## InGa$_{7}$Nb$_{8}$O$_{32}$ in Cm, O vacancy
ML-r2SCAN with HSE06 band edges results
remark: further charges may be stable
(+/0) donor level above the valence band: 3.87 eV

## MgTe in P6$_{3}$/mmc, As-for-Te substitution
ML-r2SCAN+rVV10 with HSE06 band edges results
remark: further charges may be stable
(+/0) donor level above the valence band: 0.13 eV

## SrRuH8 in I41/acd, H vacancy
ML-DD-RSH-CAM results
remark: further charges may be stable
(+/0) donor level above the valence band: 3.57 eV

## AgIn$_{3}$P$_{2}$S$_{2}$ in P-4m2, Er-for-Ag substitution
ML-r2SCAN+rVV10 with HSE06 band edges results
remark: further charges may be stable; 4f levels left out
(+/0) donor level above the valence band: 1.14 eV

## FeSe$_{2}$ in P-42$_{1}$m, H interstitial defect
ML-DD-RSH-CAM results
remark: further charges may be stable
(+/0) donor level above the valence band: 0.93 eV

## Ni2GeO4 in Fddd, interstitial Ge
ML-r2SCAN+rVV10 with HSE06 band edges results
remark: further charges may be stable
(+/0) donor level above the valence band: 2.95 eV

## ScAl$_{3}$N$_{4}$ in Pmn2$_{1}$, Si-for-Al substitution
ML-DD-RSH-CAM results
remark: further charges may be stable
(+/0) donor level above the valence band: 5.02 eV

## BaAgSb in P6$_{3}$/mmc, Sr-for-Ag substitution
ML-r2SCAN+rVV10 with HSE06 band edges results
remark: further charges may be stable
(+/0) donor level above the valence band: 0.46 eV